Zn(0001) on a C(111) (diamond type) substrate by ML-r2SCAN+rVV10 (remark: this method failed a lab check) => work of separation (WoS) 0.62 J m-2
Fe10Si3 (P63/m) by ML-r2SCAN => estimated band-gap energy 0.00 eV
ScNi2In2 (P4/nmm) by ML-r2SCAN => estimated band-gap energy 0.00 eV
iron-zirconium-boron glass (68 at.% Fe, 15 at.% Zr and 17 at.% B) by ML-r2SCAN (remark: a learned potential made the glass) => ρ 7.21 g/cm³
amorphous Si28.7Al7.6Ca3.6O36.1N24.1 by ML-r2SCAN (remark: a learned potential made the glass) => zero-frequency dielectric constant 7.42
RaB2O4 (R3c) by ML-HSE06 => estimated band-gap energy 6.04 eV
NiPtF6 (R-3), Y on Ni's site, in the growth that favours it most by ML-r2SCAN with HSE06 band edges (remark: further charges may be stable) => midgap formation energy 1.45 eV
V2Si2O7 (P-1) by ML-r2SCAN+U => shear elastic modulus 80 GPa